Estimates, from a fitted model

# ML-estimated Debye θ [K]; ML-estimated average volume per atom [Å³]
Al2Mg3, 406 20.5
Rb0.94Cs0.06F (Fm-3m), 221 23.1
ZrMnSb2, 256 22.8
SrOs2, 207 19.22
Ta5O6, 417 11.49
Ce3ScSb5, 222 27.9
Na4Te5Sn2 (P2_1/c), 153 32.6
Sm3Cu4Si6Ge4, 374 17.41